{"compound": "HgZn2Te2Se", "space_group": "Cmc21", "system": "(110) surface", "method": "ML-r2SCAN+rVV10", "ionization potential (IP) [eV]": 5.53}
{"compound": "(01-18) rhombohedral Li2Tl6HgO5 surface", "space_group": "R3m, No. 160", "method": "ML-DFT (r2SCAN)", "ionization potential (IP) [eV]": 4.50}
{"compound": "(20-1) monoclinic K2LaAcO4 surface", "space_group": "P2/m, No. 10", "method": "ML-DFT (r2SCAN)", "ionization potential (IP) [eV]": 3.31}
{"compound": "AgSiTe2", "space_group": "Pc", "system": "(001) surface", "method": "ML-r2SCAN+rVV10", "ionization potential (IP) [eV]": 5.24}
{"compound": "(11-20) rhombohedral LiCaF3 surface", "space_group": "R3c, No. 161", "method": "ML-r2SCAN+rVV10", "ionization potential (IP) [eV]": 8.40}
{"compound": "KV3O8", "space_group": "P21/m", "system": "(10-1) surface", "method": "ML-DFT (r2SCAN)", "ionization potential (IP) [eV]": 7.18}
{"compound": "(001) monoclinic Li3Mg2US6 surface", "space_group": "C2/m, No. 12", "method": "ML-r2SCAN+rVV10", "ionization potential (IP) [eV]": 4.50}
{"compound": "(11-21) trigonal BaPa2Al2Ge2O13 surface", "space_group": "P-31m, No. 162", "method": "ML-DFT (r2SCAN)", "ionization potential (IP) [eV]": 6.66}
{"compound": "CeCuBr6", "space_group": "C2/m", "system": "(110) surface", "method": "ML-r2SCAN+rVV10", "ionization potential (IP) [eV]": 7.15}
{"compound": "(111) orthorhombic Sr4ZrTiO8 surface", "space_group": "Pbam, No. 55", "method": "ML-DFT (r2SCAN)", "ionization potential (IP) [eV]": 4.13}
{"compound": "(010) orthorhombic PtOF2 surface", "space_group": "Pca21, No. 29", "method": "ML-r2SCAN+rVV10", "ionization potential (IP) [eV]": 8.70}
{"compound": "orthorhombic ZnGaO(BO3)", "space_group": "Pnma, No. 62", "system": "(210) face", "method": "ML-DFT (r2SCAN)", "ionization potential (IP) [eV]": 6.67}
{"compound": "(10-10) trigonal RbBaTiTaO6 surface", "space_group": "P3m1, No. 156", "method": "ML-DFT (r2SCAN)", "ionization potential (IP) [eV]": 5.55}
{"compound": "(101) monoclinic Li5YCdPb2S7 surface", "space_group": "C2, No. 5", "method": "ML-r2SCAN+rVV10", "ionization potential (IP) [eV]": 5.11}
{"compound": "(20-3) monoclinic Sr2BiSbO6 surface", "space_group": "C2/m, No. 12", "method": "ML-DFT (r2SCAN)", "ionization potential (IP) [eV]": 4.85}
{"compound": "(11-20) trigonal Ca5VP4 surface", "space_group": "P3m1, No. 156", "method": "ML-r2SCAN+rVV10", "ionization potential (IP) [eV]": 3.03}